Neural-network predictions for materials that may not exist (not first-principles results).

| Formula | Symmetry | System | Theory | Remark | Result |
|---|---|---|---|---|---|
| Ba2GaNbO6 | Fm-3m | La on Ba's site | an ML model of the study of a defect (r²SCAN, against HSE06's band edges, with one trapped carrier's self-interaction removed) | further charges may be stable | defect's formation energy in mid-gap, under the growth that favours it -0.87 eV |
| tetragonal Cu2BaSnSe4 (copper barium tin selenide) | I-42m, #121 | Ba-site vacancy, growth conditions giving the lowest defect formation energy | ML-r²SCAN with HSE06 band edges | further charges may be stable | formation energy with Fermi level in mid gap 0.94 eV |
| rhombohedral Al4CdAs4Se | R3m, #160 | N dopant on a Se site, growth conditions giving the lowest defect formation energy | ML-r²SCAN with HSE06 band edges | further charges may be stable | formation energy with Fermi level in mid gap 2.20 eV |
| praseodymium indate perovskite | - | C dopant on an O site, growth conditions giving the lowest defect formation energy | ML-r²SCAN with HSE06 band edges | further charges may be stable | formation energy with Fermi level in mid gap 4.44 eV |
| monoclinic Nb2O5 (niobia) | C2/m, #12 | Fe dopant on a Nb site, growth conditions giving the lowest defect formation energy | ML-r²SCAN with HSE06 band edges | further charges may be stable | formation energy with Fermi level in mid gap 1.68 eV |
| hexagonal BeO (beryllium monoxide) | P63mc, #186 | Na at an interstitial site | an ML model of the study of a defect (r²SCAN, against HSE06's band edges) | further charges may be stable | defect's formation energy in mid-gap, under the growth that favours it 5.42 eV |
| orthorhombic Mg2GeO4 (magnesium orthogermanate) | Pnma, #62 | N dopant on an O site, growth conditions giving the lowest defect formation energy | ML-r²SCAN with HSE06 band edges | further charges may be stable | formation energy with Fermi level in mid gap 3.26 eV |
| trigonal Se (elemental selenium) | P3121, #152 | O on a lattice site, growth conditions giving the lowest defect formation energy | ML-r²SCAN+rVV10 with HSE06 band edges | further charges may be stable | formation energy with Fermi level in mid gap 1.13 eV |
| orthorhombic MgP2 (magnesium phosphide) | Cmc21, #36 | antisite P on the Mg sublattice, growth conditions giving the lowest defect formation energy | ML-r²SCAN with HSE06 band edges | further charges may be stable | formation energy with Fermi level in mid gap 1.64 eV |
| orthorhombic Sr2YC2O6F3 | Pbcn, #60 | antisite F on the O sublattice, growth conditions giving the lowest defect formation energy | ML-r²SCAN with HSE06 band edges | further charges may be stable | formation energy with Fermi level in mid gap 2.27 eV |
| rhombohedral Mg2In3TiS8 (magnesium indium titanium sulfide) | R-3m, #166 | S-site vacancy, growth conditions giving the lowest defect formation energy | ML-r²SCAN with HSE06 band edges | further charges may be stable | formation energy with Fermi level in mid gap 1.46 eV |
| ZnBe2Se3 | Cc | Co on Be's site, in the growth that favours it most | ML-r²SCAN with HSE06 band edges | further charges may be stable | formation energy with Fermi level in mid gap 0.29 eV |
| rhombohedral BaTiF6 (barium fluorotitanate) | R-3m, #166 | S dopant on a F site, growth conditions giving the lowest defect formation energy | ML-r²SCAN with HSE06 band edges | further charges may be stable | formation energy with Fermi level in mid gap 2.05 eV |
| La2ZrO4Te | Pbcm | Mg on La's site | an ML model of the study of a defect (r²SCAN, against HSE06's band edges, with one trapped carrier's self-interaction removed) | further charges may be stable | defect's formation energy in mid-gap, under the growth that favours it 0.84 eV |
| cubic ZnSe (zinc monoselenide) | F-43m, #216 | Li at an interstitial site | an ML model of the study of a defect (r²SCAN, against HSE06's band edges) | further charges may be stable | defect's formation energy in mid-gap, under the growth that favours it 0.28 eV |
| orthorhombic K4OF2 | Pbam, #55 | F-site vacancy, growth conditions giving the lowest defect formation energy | ML-r²SCAN with HSE06 band edges | further charges may be stable | formation energy with Fermi level in mid gap 0.24 eV |